Estimates, from a fitted model

Columns: ML-estimated band gap [eV]; ML-estimated bulk modulus K [GPa]; ML-estimated enthalpy of formation [eV/atom]; ML-estimated zero-frequency dielectric constant; ML-estimated tensile modulus [gigapascals]
K0.4Cs0.6NbSe2, 0.9 58 -1.17 12.2 84
Ga2TeS4, 2.3 26.6 -0.63 14.1 49.4
K2Zn(GeSe3)2, 2.2 20.3 -0.80 9.1 29.9
P21 Ba2As0.57Bi1.43Se5, 1.0 34.9 -1.20 36.6 47.9
MoSe1.8O0.2, 1.4 49.5 -0.83 13.8 84
R-3c Sr3LaDyS6, 2.8 57 -2.38 16.4 79
Ru2NiBaO6, 0.52 119 -1.65 19.6 129
CaNa6O5Cl2H4, 5.4 27.8 -1.81 6.7 36.6
NaYCo2As4O10, 2.8 57 -1.81 9.4 71
Ba4FeAgSe6, 1.3 42.2 -1.65 13.1 49.6
Fe2Mo4VO12, 0.78 165 -2.00 17.6 173
K11Li6Bi9, 0.16 17.7 -0.53 13.6 22.5
Sb0.22Bi0.78SeI, 1.4 22.8 -0.34 44.0 27.7
HfN1.88P0.12, 2.4 267 -1.45 25.2 323
Eu3Ag2Mo2Se8, 1.2 45.8 -1.14 13.5 53
LuAl3Ba2O8, 6.0 100 -3.50 11.8 123
MgSe0.1S0.9, 5.0 74 -1.72 15.2 121
Rb2In3CuSe6, 1.6 27.1 -0.88 9.7 34.7
P213 Rb2FeMn3O8, 1.3 82 -1.96 11.1 94
Ca2SnPbS4, 1.7 54 -1.43 36.8 75
P1 K2CdCl3.95Br0.05, 5.0 17.5 -1.90 6.8 20.8
Cs3Sn, 1.0 8.1 -0.21 11.0 8.9
P21 RbEuSnS4, 1.5 24.6 -1.36 10.2 31.3
ScGeTe3, 0.71 32.0 -0.75 15.2 43.2
ZnTe2, 1.1 47.3 -0.34 21.9 58
K3Fe0.96Zn0.04Se3, 1.5 19.0 -1.13 8.3 22.5
P-1 Sr6Al4Y14O33, 5.7 140 -3.70 15.3 183
Yb2Pd2Se4S15, 1.3 21.3 -0.50 9.9 30.5
Sr3Gd2(PO4)4, 6.7 96 -3.30 10.1 115
Pb0.43Sn0.57Se, 0.21 50.0 -0.46 217 65
AgV3CaSe9, 0.54 43.8 -0.78 15.1 48.2
Ba1.8Sr0.2As2Se5, 1.5 27.8 -1.13 19.0 39.3